Provenance: each value below was estimated by a machine-learned model emulating the named method, and none was calculated or measured. Some random noise has been added.

According to ML-predicted r2SCAN+rVV10, the relaxed work of adhesion for aluminium diboride-type ScB2(10-11) coated with Mo(110), with N at an areal density of 11.9 nm^-2 at the boundary (remark: this method has passed no lab check, and failed one on pairs that react) equals about 4.1 J/m2.
ML-predicted r2SCAN+rVV10 relaxed work of separation (cost per unit area of detaching the film, with the impurity on the more favourable face) for Cr(110) in contact with HfO2(-111) (baddeleyite structure) across an interface containing F at a dose of 8.0e14 cm^-2 (remark: this method failed a lab check: a work of adhesion's change between two substrates): about 1.1 J/m2.
For a film of Rh(111) on FeSi-type CoSi(001) with an amount of Si equivalent to 0.60 ML at the interface (remark: not checked against measurements), the interfacial work of separation (both surfaces relaxed, impurity retained by the one that binds it more strongly) at the ML-predicted r2SCAN level of theory is 2.0 J/m2.
Q: What is the ML-predicted r2SCAN work of separation for Zn(0001) deposited over Mg at an areal density of 8.8 nm^-2 on anti-CdI2-type Ta2C(01-12) (remark: not checked against measurements)? A: about 1.54 J/m².
If ML-predicted r2SCAN is used for B-ended Mo2B(001) (CuAl2 structure) covered first with C at 12.0 atoms per nm² and then with In(101) (remark: not checked against measurements), the resulting relaxed separation work is about 0.9 J/m2.
For the work of separation (relaxed, with the impurity staying on whichever surface gives the lower energy) of Ti(0001) on TeO2(101) (paratellurite structure) with S at a coverage of 0.75 ML between them (remark: not checked against measurements), ML-predicted r2SCAN yields about 1.1 J/m².
For reference, the ML-predicted r2SCAN film-substrate work of separation (including relaxation, with the impurity remaining on the surface where it is more stable) for Tl(0001) bonded to FeSi-type CoSi(001) with 11.5 atoms/nm² of Zr in between (remark: not checked against measurements) is 1.9 J/m².
The ML-predicted r2SCAN+rVV10 prediction for the relaxed work of separation of Ti2N(111) (anti-rutile structure) coated with Rh(001), with an amount of C equivalent to 0.67 ML at the boundary (remark: this method has passed no lab check, and failed one on pairs that react) is about 3.90 J/m².
In the case of an overlayer of RuAl(110) on WB(112) (α-MoB structure) with C at a coverage of 3/4 ML at the buried interface (remark: not checked against measurements), the impurity-modified work of separation from ML-predicted r2SCAN is about 2.72 J/m².
The ML-predicted r2SCAN result for the work of separation after relaxation of a film of Ir(111) on scheelite-type CaWO4(001) with H at 6.1 atoms per nm² at the interface (remark: not checked against measurements) is about 0.15 J/m2.
Here the relaxed interfacial work of separation for the Pb(001)/TaSi2(11-21) (C40 structure) stack with 12.2 atoms/nm² of Zr between the layers (remark: this method has passed no lab check, and failed one on pairs that react) is given by ML-predicted r2SCAN+rVV10 as 2.19 J/m2.
For the interface between Au(001) and MgO(001) (rock salt structure) containing 1.0e15 O atoms per square centimetre (remark: not checked against measurements), ML-predicted r2SCAN gives the relaxed work of separation (cost per unit area of detaching the film, with the impurity on the more favourable face) as 0.42 J/m2.
The ML-predicted r2SCAN result for the relaxed separation work (lower of the values for leaving the impurity on the film or on the substrate) of a film of In(101) on NaF(001) (rock salt structure) with 3.5 Mg atoms per square nanometre at the interface (remark: not checked against measurements) is about 0.44 J/m2.
We report the ML-predicted r2SCAN relaxed separation energy per unit area for a layer of Cu(111) on a substrate of LaScO3(100) (orthorhombic perovskite structure) with 10.9 atoms of C per square nanometre sandwiched between them (remark: not checked against measurements) as 0.71 J/m2.
Modelling Nb(110) deposited over H at an areal density of 14.2 nm^-2 on LiYF4(101) (scheelite structure) (remark: this method failed a lab check: a work of adhesion's change between two substrates) with ML-predicted r2SCAN+rVV10, one finds that the relaxed work of adhesion is 0.7 J/m2.
